## CdAg2GeS4 (I-42m)
ML-r²SCAN+rVV10 results
vibrational free energy (1000 K): -426 meV/atom

## Li2P2S6 (Immm)
ML-r²SCAN+rVV10 results
vibrational free energy (1000 K): -298 meV/atom

## Sc2PO8N (I-4m2)
ML-r²SCAN results
vibrational free energy (1000 K): -140 meV/atom

## CaNP2 (P-1)
ML-r²SCAN results
vibrational free energy (1000 K): -248 meV/atom

## AgIr (Pm-3m)
ML-r²SCAN results
vibrational free energy (1000 K): -469 meV/atom

## Mg2Fe2PbO7 (Cc)
ML-r²SCAN+U results
vibrational free energy (1000 K): -208 meV/atom

## SnZr4Se8 (R-3m)
ML-r²SCAN+rVV10 results
vibrational free energy (1000 K): -449 meV/atom

## BeGeAsP (Cc)
ML-r²SCAN results
vibrational free energy (1000 K): -258 meV/atom

## barium dodecahydro-closo-dodecaborate (BaB12H12) (P31c)
ML-r²SCAN results
vibrational free energy (1000 K): 43 meV/atom

## GaHfTe (Pm)
ML-r²SCAN+rVV10 results
vibrational free energy (1000 K): -446 meV/atom

## Nb2Sr4O9 (P63/m)
ML-r²SCAN results
vibrational free energy (1000 K): -271 meV/atom

## Ba4In2Te2S5 (P4/mbm)
ML-r²SCAN+rVV10 results
vibrational free energy (1000 K): -463 meV/atom

## SrPr2O4 (Pnma)
ML-r²SCAN results
vibrational free energy (1000 K): -310 meV/atom

## PaTe3 (P21/m)
ML-r²SCAN+rVV10 results
vibrational free energy (1000 K): -535 meV/atom

## K3SiTe3 (C2/m)
ML-r²SCAN+rVV10 results
vibrational free energy (1000 K): -509 meV/atom

## Mn4ScAs12 (Im-3)
ML-r²SCAN results
vibrational free energy (1000 K): -396 meV/atom

## NbFe2MoO8 (Pma2)
ML-r²SCAN results
vibrational free energy (1000 K): -201 meV/atom

## Pb2In8Tl (I4/mmm)
ML-r²SCAN results
vibrational free energy (1000 K): -643 meV/atom

## Ca5As3O13H (P63)
ML-r²SCAN results
vibrational free energy (1000 K): -202 meV/atom

## PbSr3Se4 (P4/nmm)
ML-r²SCAN+rVV10 results
vibrational free energy (1000 K): -498 meV/atom

## In2MoO5 (C2/c)
ML-r²SCAN results
vibrational free energy (1000 K): -232 meV/atom

## Ba3BO3P (P31m)
ML-r²SCAN results
vibrational free energy (1000 K): -320 meV/atom

## Cr4AlCuS8 (F-43m)
ML-r²SCAN results
vibrational free energy (1000 K): -276 meV/atom

## SrZnNi(SbO4)2 (P-1)
ML-r²SCAN+U results
vibrational free energy (1000 K): -222 meV/atom

## Al3B3H24N2 (Cmcm)
ML-r²SCAN results
vibrational free energy (1000 K): 44 meV/atom

## EuGeF7 (P21)
ML-r²SCAN results
vibrational free energy (1000 K): -275 meV/atom

## silver sulfite (Ag2SO3) (P21/c)
ML-r²SCAN results
vibrational free energy (1000 K): -321 meV/atom

## Ti9Bi4O18 (P-1)
ML-r²SCAN+U results
vibrational free energy (1000 K): -242 meV/atom

## ThPN3 (P4/nnc)
ML-r²SCAN results
vibrational free energy (1000 K): -164 meV/atom

## Cd3Mg9NdRbSe14 (P-4m2)
ML-r²SCAN+rVV10 results
vibrational free energy (1000 K): -426 meV/atom

## LiMg4LaO10C2 (I-42m)
ML-r²SCAN results
vibrational free energy (1000 K): -159 meV/atom

## Ta2Fe3SO11 (Pnc2)
ML-r²SCAN+U results
vibrational free energy (1000 K): -198 meV/atom